{"formula": "gamma-lithium orthothiophosphate", "case": "v_Li⁰, Li-rich limit", "xc": "ML-r2SCAN", "formation energy [eV]": 3.97}
{"formula": "Tl3OCl", "sg": "P63/mmc, no. 194", "xc": "ML-r²SCAN+rVV10", "formation energy [eV/atom]": -0.91}